Machine-learning estimates for real and hypothetical materials

ML-r2SCAN run on a-HfO2 with a crystalline Mo3Ta overlayer, with 7 interfacial O atoms per nm² (remark: a learned potential made the glass) finished: unrelaxed work of separation = 2.84 J/m²
ML-r2SCAN run on In2NiZn5 in I4/mmm, tetragonal finished: formation energy = 0.01 eV per atom
ML-r2SCAN+rVV10 run on Cu3ZnS4 (010) surface in Cm, monoclinic finished: surface energy = 0.68 J/m²
ML-RPBE run on RbBaAgSiO4 (110) surface in P212121, orthorhombic finished: adsorption energy of OH by RPBE = 0.82 eV